The numbers that follow are not calculations or measurements: all are machine-learned estimates of what the specified method would give. Some random noise has been added.

For H on the S sublattice paired with the Ta adatom at nearest-neighbour distance in monolayer MoS2 (remark: all defects neutral), the defect-pair binding energy expected from ML-predicted HSE06 is 1.2 eV.
Estimated pair binding energy for the 1NN complex of the Ti vacancy with substitutional C on the Sr site in tetragonal SrTiO3 (remark: all defects neutral) (ML-predicted HSE06): 7.1 eV.
According to ML-predicted HSE06, the pair dissociation energy (energy needed to split the neutral pair into isolated neutral defects) for C at a site normally held by As with a single Cr interstitial as its nearest neighbour in zinc-blende BAs equals 2.1 eV.
With the ML-predicted HSE06 functional, the neutral-state binding energy for the 1NN complex of the Se-on-O substitution with interstitial vanadium in quartz-type GeO2 works out to about -0.5 eV.
Going by ML-predicted HSE06, the defect-defect binding energy for a pair of adjacent defects in wurtzite GaN comprising O substituting for N and a single Zr atom replacing Ga (remark: all defects neutral) should be 1.4 eV.
At the ML-predicted HSE06 level, the pairwise binding energy for the 1NN complex of the Mn_i defect with Te on the C sublattice in 3C-SiC (remark: all defects neutral) is 0.3 eV.
For a system consisting of Be on the Zr sublattice and interstitial Nb side by side in ZrSiO4, the ML-predicted HSE06 pairing energy (isolated neutral defects minus neutral pair, positive if bound) is about 10.88 eV.
The ML-predicted HSE06 value of the binding energy for an extra Ta atom between lattice sites and one Si atom in place of a host O atom in adjacent positions in the Ga2O3 lattice (remark: all defects neutral) is about 1.21 eV.
Our ML-predicted HSE06 estimate of the defect-pair binding energy for the nearest-neighbour configuration of the Nb_i defect and Pt at an interstitial site in Si3N4 (P63/m) (remark: all defects neutral) is 1.5 eV.
At the ML-predicted HSE06 level, the pair stabilization energy (energy saved by combining two neutral defects into a neutral complex) for the Cl_i defect directly beside Si on the O sublattice in rhombohedral LaAlO3 is about 4.29 eV.
System: Fe at a site normally held by Si and the Si monovacancy in adjacent positions in the HfSiO4 (I41/amd) lattice; functional: ML-predicted HSE06; neutral complex binding energy: 0.52 eV.
Result for a pair of adjacent defects in Hf0.5Zr0.5O2 in hafnia's polar orthorhombic form, with Hf and Zr in alternate (001) planes comprising Te at a site normally held by O and the Mn_Hf substitutional defect, ML-predicted HSE06 level, defect binding energy (pair and separate parts all uncharged, positive means bound): about 3.4 eV.
For one Mo atom in an interstitial position captured by the Ga vacancy in GaAs, the pair binding energy (neutral charge states, negative if unbound) at the ML-predicted HSE06 level of theory is 3.9 eV.
Using ML-predicted HSE06, we find that the neutral-state binding energy for an empty Si lattice site next to one Pt atom in an interstitial position in SiC (F-43m) is 9.2 eV.
For the pair binding energy (neutral charge states, negative if unbound) of substitutional P on the N site paired with the Na_i defect at nearest-neighbour distance in cubic BN, ML-predicted HSE06 yields about 0.79 eV.
The value we adopt for the ML-predicted HSE06 defect-pair binding energy of a defect pair in MoS2 (P63/mmc) with an extra vanadium atom between lattice sites next to Al substituting for Mo (remark: all defects neutral) is 1.36 eV.
